Estimates for ideal, clean interfaces

Within surrogate r2SCAN+rVV10, orthorhombic Ca2Si(001)/rhombohedral MgCO3(10-14) is found to have an ideal work of separation of 0.8 J/m².
Within surrogate r2SCAN+rVV10, W(110) [Im-3m]/hexagonal Er(10-11) is found to have an ideal work of separation of 3.6 J/m².
Within surrogate r2SCAN+rVV10, cubic LaMg(100)/tetragonal MoSi2(001) is found to have an ideal work of separation of 2.9 J/m².
Within surrogate r2SCAN+rVV10, tetragonal In(101)/hexagonal YCo5(0001) is found to have an ideal work of separation of 2.7 J/m².
hexagonal NbN(10-10)/monoclinic Ta2O5(110) was studied in surrogate r2SCAN+rVV10 (remark: this method failed a lab check: work of separation), where its ideal work of separation equals 1.1 J/m².
Within surrogate r2SCAN+rVV10, orthorhombic CuSe2(010)/trigonal SnS2(0001) (remark: this method failed a lab check: work of separation) is found to have an ideal work of separation of 0.2 J/m².
hexagonal TaGe2(10-10)/monoclinic NdS2(100) was studied in surrogate r2SCAN+rVV10 (remark: this method failed a lab check: work of separation), where its ideal work of separation equals 1.5 J/m².
cubic PbF2(111)/cubic BeTe(110) was studied in surrogate r2SCAN+rVV10, where its ideal work of separation equals 0.8 J/m².
Within surrogate r2SCAN+rVV10, tetragonal NbTe4(111)/cubic CdTe(111)B (remark: this method failed a lab check: work of separation) is found to have an ideal work of separation of 0.5 J/m².
Within surrogate r2SCAN+rVV10, Fd-3m Si(100) on Pm-3m LaAlO3(100) is found to have an ideal work of separation of 2.4 J/m².
Within surrogate r2SCAN+rVV10, Sr(001) on HfN(110) (rock salt structure) (remark: this method has passed no lab check, and failed one on pairs that react) is found to have an ideal work of separation of 2.2 J/m².
Within surrogate r2SCAN+rVV10, tetragonal Sn(100)/tetragonal CdAs2(110) (remark: this method failed a lab check: work of separation) is found to have an ideal work of separation of 0.8 J/m².
W(110) on B-ended MgB2(0001) (aluminium diboride structure) was studied in surrogate r2SCAN+rVV10 (remark: this method has passed no lab check, and failed one on pairs that react), where its ideal work of separation equals 6.5 J/m².
Within surrogate r2SCAN+rVV10, P63/m Si3N4(0001) on R-3 BiI3(0001) is found to have an ideal work of separation of 0.8 J/m².
cubic MgO(100)/tetragonal AuI(001) was studied in surrogate r2SCAN+rVV10, where its ideal work of separation equals 0.3 J/m².
Within surrogate r2SCAN+rVV10, hexagonal PtSn(10-11)/cubic PaAs(100) is found to have an ideal work of separation of 2.4 J/m².